A machine-learned model estimated all of the following values to approximate the stated functional; they are not calculations or measurements. Some random noise has been added.

This section concerns the Ca(Ga)-Cu(Ga) associate in alpha-gallium nitride, whose binding energy of the complex (neutral defects, energy released on pairing) in ML-HSE is 0.6 eV.
With ML-r2SCAN+rVV10, the relaxed separation work for the Mo (110)/La2SiO5 (-101) (X1 oxyorthosilicate structure) interface after the addition of Ti at 9.0 atoms per nm² (remark: this method failed a lab check: a work of adhesion's change between two substrates) is 2.00 J m⁻².
Entry for the ($\mathrm{Y_{Si}}$–$\mathrm{Ba_{Si}}$) defect complex in zinc-blende SiGe (ordered arrangement of the alloy atoms): ML-HSE binding energy of the complex for neutral defects (> 0 is attractive) = about 1.16 eV.
Turning to Sc on La's site next to interstitial Ag in hexagonal La2O3 (P-3m1), the ML-HSE binding energy (positive if they attract) (between neutral defects) amounts to 0.8 eV.
Next is Cl at an interstitial site bound to a dopant-vacancy complex of composition C4V in Ge, where ML-HSE puts the interstitial binding energy (relative to the existing neutral cluster and a distant neutral interstitial, positive if bound) at 3.2 eV.
Property: segregation energy (negative when the best interface site is more stable than a site inside the semiconductor); system: an interstitial vanadium atom in the interfacial region of HfGe/Si (100) (remark: an idealized interface); ML-r²SCAN value: about -1.8 eV.
Based on ML-r²SCAN, the relaxed separation work (lower of the values for leaving the impurity on the film or on the substrate) for the In (101)/WSi2 (001) (molybdenum disilicide structure) junction incorporating 13.4 atoms/nm² of H (remark: not checked against measurements) is estimated at 0.4 J m⁻².
